Predictions of a model fitted to DFT for real and hypothetical materials (not simulated directly).

ML-r2SCAN+rVV10 run on monolayer GaTe on Ta2Se finished: unrelaxed W_sep = 0.27 J m-2
ML-r2SCAN+rVV10 run on monolayer tin diselenide contacted by PtTe finished: unrelaxed W_sep = 0.31 J m-2
ML-r2SCAN+rVV10 run on monolayer indium monoselenide contacted by palladium ditelluride finished: unrelaxed W_sep = 0.28 J m-2
ML-r2SCAN+rVV10 run on monolayer PtSe2 on VTe2 finished: unrelaxed W_sep = 0.29 J m-2
ML-r2SCAN+rVV10 run on monolayer arsenene contacted by rhenium (0001) finished: unrelaxed W_sep = 1.74 J m-2
ML-r2SCAN+rVV10 run on monolayer α-In2Se3 (tetrahedral In down) on VS2 finished: unrelaxed W_sep = 0.25 J m-2
ML-r2SCAN+rVV10 run on monolayer MoSe2 on RhTe2 finished: unrelaxed W_sep = 0.33 J m-2
ML-r2SCAN+rVV10 run on monolayer BiOBr on Ru(10-11) finished: unrelaxed W_sep = 0.65 J m-2
ML-r2SCAN+rVV10 run on monolayer tungsten diselenide contacted by zirconium silicon sulfide finished: unrelaxed W_sep = 0.31 J m-2
ML-r2SCAN+rVV10 run on monolayer germanium selenide contacted by platinum (110) finished: unrelaxed W_sep = 3.64 J m-2
ML-r2SCAN+rVV10 run on monolayer h-BN contacted by niobium diselenide finished: unrelaxed W_sep = 0.27 J m-2
ML-r2SCAN+rVV10 run on monolayer zirconium nitride chloride contacted by indium (001) finished: unrelaxed W_sep = 0.29 J m-2
ML-r2SCAN+rVV10 run on monolayer MoS2 on Co(10-10) finished: unrelaxed W_sep = 1.35 J m-2
ML-r2SCAN+rVV10 run on monolayer zirconium diselenide contacted by silver (100) finished: unrelaxed W_sep = 0.85 J m-2
ML-r2SCAN+rVV10 run on monolayer PdSe2 on PdBi2 finished: unrelaxed W_sep = 0.44 J m-2
ML-r2SCAN+rVV10 run on monolayer bismuth selenide contacted by zinc (10-10) finished: unrelaxed W_sep = 0.42 J m-2
ML-r2SCAN+rVV10 run on monolayer tin disulfide contacted by tantalum (110) finished: unrelaxed W_sep = 8.39 J m-2
ML-r2SCAN+rVV10 run on monolayer titanium trisulfide contacted by zirconium silicon sulfide finished: unrelaxed W_sep = 0.33 J m-2
ML-r2SCAN+rVV10 run on monolayer germanium selenide contacted by niobium (110) finished: unrelaxed W_sep = 4.53 J m-2
ML-r2SCAN+rVV10 run on monolayer tungsten disulfide contacted by PdBi2 finished: unrelaxed W_sep = 0.34 J m-2
ML-r2SCAN+rVV10 run on monolayer WSSe (S side down) contacted by cobalt (0001) finished: unrelaxed W_sep = 1.12 J m-2
ML-r2SCAN+rVV10 run on monolayer antimony telluride contacted by iron (110) finished: unrelaxed W_sep = 2.26 J m-2
ML-r2SCAN+rVV10 run on monolayer α-In2Se3 (octahedral In down) on Au(110) finished: unrelaxed W_sep = 0.87 J m-2
ML-r2SCAN+rVV10 run on monolayer germanium monosulfide contacted by tin (100) finished: unrelaxed W_sep = 0.47 J m-2
ML-r2SCAN+rVV10 run on monolayer MoSSe (Se side down) on Ir(111) finished: unrelaxed W_sep = 1.17 J m-2
ML-r2SCAN+rVV10 run on monolayer gallium selenide contacted by Td-WTe2 finished: unrelaxed W_sep = 0.23 J m-2
ML-r2SCAN+rVV10 run on monolayer tungsten diselenide contacted by titanium disulfide finished: unrelaxed W_sep = 0.31 J m-2
ML-r2SCAN+rVV10 run on monolayer molybdenum ditelluride contacted by iridium oxide (110) finished: unrelaxed W_sep = 0.55 J m-2
ML-r2SCAN+rVV10 run on monolayer platinum diselenide contacted by silver (110) finished: unrelaxed W_sep = 0.93 J m-2
ML-r2SCAN+rVV10 run on monolayer MoSSe (Se side down) contacted by antimony (01-12) finished: unrelaxed W_sep = 0.36 J m-2
ML-r2SCAN+rVV10 run on monolayer MoSSe (Se side down) contacted by yttrium (10-10) finished: unrelaxed W_sep = 1.78 J m-2
ML-r2SCAN+rVV10 run on monolayer α-In2Se3 (octahedral indium down) contacted by magnesium (0001) finished: unrelaxed W_sep = 3.43 J m-2